Approximate values: calculated results with some random noise added.

The approximate r²SCAN+rVV10 with HSE06 band edges number for the hole barrier from ZrNBr into BiOCl of BiOCl/ZrNBr bilayer (remark: this method failed a lab check: barrier for holes) is 1.3 eV.
The table lists the approximate r²SCAN+rVV10 with HSE06 band edges hole barrier from WTeS into Mo0.75W0.25Te2 for Mo0.75W0.25Te2/WTeS bilayer (remark: this method failed a lab check: barrier for holes) as -0.64 eV.
For the hole barrier from In2Se3-oct into BiOI for BiOI/In2Se3-oct bilayer (remark: this method failed a lab check: barrier for holes), the approximate r²SCAN+rVV10 with HSE06 band edges value is -0.26 eV.
Our approximate r²SCAN+rVV10 with HSE06 band edges estimate of the hole barrier from CH into LaOCl for LaOCl/CH bilayer (remark: this method failed a lab check: barrier for holes) is 2.64 eV.
In the case of MgPSe3/InSe bilayer (remark: this method failed a lab check: barrier for holes), the hole barrier from InSe into MgPSe3 from approximate r²SCAN+rVV10 with HSE06 band edges is about -0.1 eV.
The approximate r²SCAN+rVV10 with HSE06 band edges data give the hole barrier from ZrNCl into HfS2 for HfS2 on ZrNCl (remark: this method failed a lab check: barrier for holes) as -0.33 eV.
What does approximate r²SCAN+rVV10 with HSE06 band edges give for the hole barrier from WS2 into InSe of InSe/WS2 bilayer (remark: this method failed a lab check: barrier for holes)? 0.69 eV.
Here the hole barrier from MoSe2 into BiOCl for BiOCl on MoSe2 (remark: this method failed a lab check: barrier for holes) is given by approximate r²SCAN+rVV10 with HSE06 band edges as about 3.12 eV.
Checked the approximate r²SCAN+rVV10 with HSE06 band edges hole barrier from LaOBr into BN for BN/LaOBr bilayer (remark: this method failed a lab check: barrier for holes) and got about -1.1 eV.
